- Al2BiSb (P2): ML-r2SCAN+rVV10 (remark: without LO-TO splitting) top zone-centre optical mode 327 cm^-1
- P63/mmc Nb4AlC3(0001) on Fd-3m LaNi2(111): ML-r2SCAN+rVV10 (remark: this method failed a lab check) interface separation energy 3.1 J/m^2
- FeIn3 (Pm-3m), (211) surface: ML-r2SCAN electron work function 4.1 eV
- LiBiZr2O6 (P-31m): ML-DD-r2SCANH with spin-orbit coupling predicted band gap 4.1 eV
- RaTiN2 (I-42d), interstitial nitrogen: ML-HSE06 (remark: further charges may be stable) acceptor ionization energy (0/−) 1.6 eV
- 6H-SiC(000-1)–AuCu interface: ML-r2SCAN with HSE06 band edges (remark: this method failed a lab check) n-type Schottky barrier 1.1 eV
- amorphous Fe48B41W11: ML-r2SCAN (remark: a learned potential made the glass) density (d) 8.9 g/cm3
- Sc2Hf4Ta2C7 (P1): ML-r2SCAN predicted band gap 0.0 eV